Estimates, from a fitted model

Columns: ML-estimated optical refractive index; ML-estimated Debye temperature θ_D [K]; ML-estimated polycrystalline bulk modulus [GPa]; ML-estimated volume per atom [Å³]
Mg3Ga2Sn3O12 | 1.88 519 156 11.2
CeTe8O6F4 (C2/c) | 2.41 199 33.2 20
Mg0.07Sr0.93O | 1.86 432 96 16.5
K2MgS2O14H11.97I0.03 | 1.47 364 25.8 10.6
Zn₂Sn₂As₅P | 4.18 262 58 23
CdBrF | 1.85 198 40.4 20
TaWNO₆ | 2.12 292 71 14.6
Na₃K₃Al₂F₁₂ | 1.35 420 45.9 13.6
LiBe₄NbO₇ | 1.89 738 121 8.8
Ca₁.₀₃Mg₀.₁₁₅V₀.₀₀₀₄Fe₀.₀₁₄₅Mn₀.₈₄C₂O₆ | 1.69 509 97 11.1
Nd₃La₅O₁₂ | 2.08 357 124 16.3
BiSBr₀.₄Cl₀.₆ | 2.88 158 29.3 26
SnH₈N₂F₆ | 1.44 330 21.7 8.8
CuHgClO | 2.24 152 44.3 18.8
Li0.5Na1.5SO4 | 1.48 445 42.7 12.2
LiHo₀.₀₁Sc₀.₉₉I₄ (I4₁/a, no. 88) | 2.17 137 14.4 36
Cu₃Ag₆Sb₂O₁₁ | 2.47 248 96 13.2
LuH₃Br₂O₈ | 1.71 271 33.9 12.7
CH₄CoCl₃ | 1.69 235 11.6 14.7
BiSCl₀.₁₃Br₀.₈₇ | 2.97 152 27.5 27
K₉Al₂Si₃F₂₇ | 1.34 304 28.2 14.5
CsNiPO4 | 1.65 321 44.7 15.9
Cd₂InSi₂As₅ | 3.48 260 70 24
Rb2Mn2Se3O12 | 1.69 276 35.6 15.5
Rb₂Sr₂Se₃O₁₂ | 1.59 270 34.8 16.7
Li₂Ni₂(CrO₄)₃ | 2.07 452 61 11.7
NH₄ZnF₃ | 1.46 387 31.3 8.7
PbZr₀.₂₉Ti₀.₇₁O₃ | 2.50 304 79 13.3
Ca₀.₃₈Sr₀.₂₃₂₅Pb₀.₀₇₇₅Ba₀.₃₁F₂ | 1.50 339 65 15.8
GaAs₀.₉Bi₀.₁ | 3.70 311 73 23
LaMgAsO | 2.83 362 75 20
LiBr₀.₃Cl₀.₇ | 1.71 344 32.0 18.4